Machine-learning estimates, not calculations

wurtzite GaN, Co_i defect and In on the Ga sublattice side by side; ML-predicted HSE06 (remark: shallow levels aren't counted); E_C − ε(+3/+2): 3.11 eV
monoclinic ZrO2, Ca_Zr substitutional defect with substitutional C on the Zr site as its nearest neighbour; ML-HSE06 (remark: shallow levels aren't counted); location of ε(-2/-4) above the valence band edge: 4.58 eV
zinc-blende ZnSe, C occupying one Zn site adjacent to a single Mn atom replacing Zn; surrogate HSE06; stabilization energy of the pair in C_Zn(+1) + Mn_Zn(0) → C_Zn–Mn_Zn(+1): 0.85 eV
diamond cubic Si [Fd3̄m], defect pair of interstitial vanadium and interstitial Fe; ML-predicted HSE06 hybrid DFT; binding energy Eb (Fermi energy at the conduction band edge, positive = bound): 0.74 eV
2H-WS2 [P63/mmc], Mo on W's site next to Zn on W's site; surrogate HSE06 (remark: shallow levels aren't counted); -1/-2 ionization level above the VBM: 0.72 eV
GaP [F-43m], Sn_i(+2), zinc-blende; ML-predicted r2SCAN; migration energy: 1.36 eV
ZrSiO4 [I41/amd], interstitial C next to interstitial Cu; estimated HSE06 (remark: shallow levels aren't counted); ε(+3/+2) above the valence band maximum: 2.37 eV
α-quartz SiO2, V_O-Li_i complex; ML-estimated HSE06 (remark: shallow levels aren't counted); +3/+1 charge-state transition energy above the VBM: 1.69 eV
zinc-blende AlAs, diffusing He interstitials, q = +2; estimated r2SCAN; migration barrier: 1.01 eV
germanium, complex of the P-on-Ge substitution and an extra N atom between lattice sites at nearest-neighbour separation; surrogate HSE06; binding energy of the complex formed via P_Ge(+1) + N_i(0) → P_Ge–N_i(+1): 0.42 eV
rutile SnO2, Zn_Sn-Li_i pair; ML-HSE06 (remark: shallow levels aren't counted); +1/0 thermodynamic level (from VBM): 0.52 eV
sphalerite-type CdTe, C substituting for Te next to substitutional N on the Te sublattice; estimated HSE06; equilibrium binding energy at the conduction band's bottom: -0.47 eV